Surrogate-model predictions

formula	space group	case	theory	remark	transition level below conduction band (+3/+2) [eV]
3C-SiC	F-43m	single Ca atom replacing C in the first coordination shell of a single Au atom replacing C	ML-estimated HSE06	shallow levels aren't counted	1.9